Surrogate-model predictions

tetragonal TlInTe2(110) covered by tetragonal NbAs(001) by ML-r²SCAN+rVV10 (remark: this method failed a lab check: work of separation) → W_sep 2.44 J/m²
cubic ScPt(111) covered by tetragonal TiAlN2(001) [rock salt (100)] by ML-r²SCAN+rVV10 → W_sep 2.18 J/m²
Sr(111)–Ti-terminated Ti2GaC(0001) interface by ML-r²SCAN+rVV10 (remark: this method has passed no lab check, and failed one on pairs that react) → W_sep 1.89 J/m²
tetragonal MgSb2O6(001) covered by cubic Cu(111) by ML-r²SCAN+rVV10 (remark: this method failed a lab check: work of separation) → W_sep 2.13 J/m²
orthorhombic K2PtS2(011) covered by cubic Co2FeAl(100) by ML-r²SCAN+rVV10 (remark: this method failed a lab check: work of separation) → W_sep 1.35 J/m²
trigonal SnS2(0001) covered by hexagonal In2Se3(10-10) by ML-r²SCAN+rVV10 → W_sep 0.18 J/m²
cubic Mo3Ge(100) covered by hexagonal Hf(10-10) by ML-r²SCAN+rVV10 → W_sep 5 J/m²
AgMg(110) on YSi(010) (CrB structure) by ML-r²SCAN+rVV10 (remark: this method has passed no lab check, and failed one on pairs that react) → W_sep 1.54 J/m²
Ca(111)–MgWO4(010) interface by ML-r²SCAN+rVV10 (remark: this method failed a lab check: a work of adhesion's change between two substrates) → W_sep 1.21 J/m²
SiO2(001) [I-42d] covered by cubic AuZn(100) by ML-r²SCAN+rVV10 (remark: this method failed a lab check: work of separation) → W_sep 1.8 J/m²
CuPd(110)–ReO3(110) interface by ML-r²SCAN+rVV10 (remark: this method has passed no lab check, and failed one on pairs that react) → W_sep 0.91 J/m²
cubic KZnF3(100) covered by TaN(10-10) [P-6m2] by ML-r²SCAN+rVV10 (remark: this method failed a lab check: work of separation) → W_sep 1.32 J/m²
hexagonal LiO(10-12) covered by cubic ZnSe2(110) by ML-r²SCAN+rVV10 → W_sep 0.54 J/m²
P63/m Nb3Se4(10-10) on Im-3m Mo(110) by ML-r²SCAN+rVV10 → W_sep 2.11 J/m²
cubic YSe(100) covered by hexagonal MnSb(10-11) by ML-r²SCAN+rVV10 → W_sep 1.38 J/m²
cubic FeCo(110) covered by hexagonal NiAs(10-10) by ML-r²SCAN+rVV10 → W_sep 2.8 J/m²
cubic Pd(111) covered by cubic MgAg(111) by ML-r²SCAN+rVV10 → W_sep 3.25 J/m²
trigonal CaMg2As2(0001) covered by hexagonal ZrNi3(0001) by ML-r²SCAN+rVV10 (remark: this method failed a lab check: work of separation) → W_sep 1.75 J/m²
monoclinic La2SiO5(100) covered by orthorhombic Co2Si(100) by ML-r²SCAN+rVV10 (remark: this method failed a lab check: work of separation) → W_sep 1.63 J/m²
orthorhombic Cu2MgSiSe4(010) covered by rhombohedral YOF(0001) by ML-r²SCAN+rVV10 → W_sep 0.36 J/m²
cubic La(100) covered by cubic HoMg(100) by ML-r²SCAN+rVV10 → W_sep 1.93 J/m²
cubic TaIr3(110) covered by tetragonal Hf3Ge(110) by ML-r²SCAN+rVV10 → W_sep 6.38 J/m²
tetragonal TaO2(100) covered by cubic PdCu3(111) by ML-r²SCAN+rVV10 → W_sep 1.2 J/m²
hexagonal MoP(0001) covered by cubic SrHg(111) by ML-r²SCAN+rVV10 → W_sep 2.45 J/m²
cubic Na(110) covered by hexagonal Sr(10-10) by ML-r²SCAN+rVV10 → W_sep 0.54 J/m²
Ni(111)–Al-terminated Ti2AlN(0001) interface by ML-r²SCAN+rVV10 (remark: this method has passed no lab check, and failed one on pairs that react) → W_sep 4.45 J/m²
tetragonal CuInTe2(110) covered by orthorhombic Ir2Si(001) by ML-r²SCAN+rVV10 (remark: this method failed a lab check: work of separation) → W_sep 1.83 J/m²
orthorhombic Ba2ZnBi2(011) covered by cubic Ag(111) by ML-r²SCAN+rVV10 (remark: this method failed a lab check: work of separation) → W_sep 1.19 J/m²
I4/mcm Mo2B(001) on Pm-3m TbZn(100) by ML-r²SCAN+rVV10 → W_sep 3.93 J/m²
P-3m1 SnSe2(0001) on I41/amd HfSiO4(101) by ML-r²SCAN+rVV10 → W_sep 0.5 J/m²
R-3m NaScO2(10-14) on R-3m RbLaS2(10-14) by ML-r²SCAN+rVV10 → W_sep 0.59 J/m²
cubic SrSe(100) covered by cubic InSb(110) by ML-r²SCAN+rVV10 → W_sep 0.38 J/m²